Machine-learning estimates, not calculations

{"compound": "beta-silicon nitride", "space_group": "P6₃/m, no. 176", "system": "complex of O incorporated on the N sublattice and the vanadium interstitial", "method": "surrogate DFT-HSE06", "association energy (energy cost of separating the pair) for O_N• + vanadiumᵢ• -> (O_N-vanadiumᵢ)•• [eV]": -0.64}